Machine-learning estimates, not calculations

ML-r2SCAN+rVV10 gives orthorhombic BaPd(111) grown on bcc Mo(100) a separation work of 2.53 J/m2.

ML-r2SCAN+rVV10 predicts that fcc Th(110) grown on D0a TaNi3(010) has a separation work of 4.27 J/m2.

ML-r2SCAN+rVV10 gives HfGeO4(001) with an In(101) overlayer (remark: this method failed a lab check: a work of adhesion's change between two substrates) an ideal work of separation (W_sep) of 0.46 J/m2.

ML-r2SCAN+rVV10 gives hexagonal TaSi2(10-10) grown on tetragonal PdHg(111) a separation work of 3.07 J/m2.